Surrogate-model predictions

ML-estimated HSE predicts that Ti migration by the vacancy mechanism in ZnTe (F-43m) (zinc-blende, on Zn's site, paired with a vacancy of Zn, charge -2) has a migration barrier of 1.47 eV.
estimated HSE gives a substitutional zirconium dopant neighboring interstitial chromium in diamond cubic Si a binding energy (positive if they attract) (between neutral defects) of 0.32 eV.